Estimates for ideal, clean interfaces

Within ML-r2SCAN+rVV10, P6_3/mmc Pt2B(0001)/P-6m2 NbN(10-11) is found to have a work of separation of 4.09 J/m^2.
Within ML-r2SCAN+rVV10, I4/m Ba2CaWO6(110)/F-43m NbRuSb(100) is found to have a work of separation of 1.57 J/m^2.
Within ML-r2SCAN+rVV10, P6_3/m Ti3Se4(10-10)/F-43m ScNiBi(110) (remark: this method failed a lab check: work of separation) is found to have a work of separation of 1.2 J/m^2.
Fm-3m Pt(110) on Im-3m Na(111) was studied in ML-r2SCAN+rVV10, where its work of separation equals 2.6 J/m^2.
P6_3/mmc AuSn(0001)/P6/mmm YB2(10-10) was studied in ML-r2SCAN+rVV10, where its work of separation equals 2.98 J/m^2.
Within ML-r2SCAN+rVV10, P2/c YTaO4(001)/Fm-3m K2Pt(110) is found to have a work of separation of 0.82 J/m^2.
Fm-3m Th(110) on R-3m Sr2NI(11-20) was studied in ML-r2SCAN+rVV10 (remark: this method failed a lab check: work of separation), where its work of separation equals 1.23 J/m^2.
Fm-3m Pt(110) on Pm-3m ScAl3(100) was studied in ML-r2SCAN+rVV10, where its work of separation equals 5.55 J/m^2.
Fm-3m Li2Se(110) on Fm-3m Cs2PtCl6(110) was studied in ML-r2SCAN+rVV10, where its work of separation equals 0.24 J/m^2.
Pnma NiGe(001) on Fm-3m TaN(100) was studied in ML-r2SCAN+rVV10, where its work of separation equals 1.91 J/m^2.
Within ML-r2SCAN+rVV10, I4_1md NbAs(001)/Fm-3m ScS(100) is found to have a work of separation of 2.22 J/m^2.
Within ML-r2SCAN+rVV10, Fm-3m SrS(100)/P4/nmm SrHCl(001) is found to have a work of separation of 0.63 J/m^2.
Im-3m Cs(110)/Fd-3m HfW2(110) was studied in ML-r2SCAN+rVV10, where its work of separation equals 1 J/m^2.
Pm-3m SmRh(111)/Pm-3m VTc(110) was studied in ML-r2SCAN+rVV10, where its work of separation equals 3.74 J/m^2.
Within ML-r2SCAN+rVV10, Pm-3m NbO(110)/P-3m1 Zr5Te6(10-11) is found to have a work of separation of 1.72 J/m^2.
Within ML-r2SCAN+rVV10, the ZnO(10−10)/Cd(0001) interface (remark: this method failed a lab check: a work of adhesion's change between two substrates) is found to have a work of separation of 0.88 J/m^2.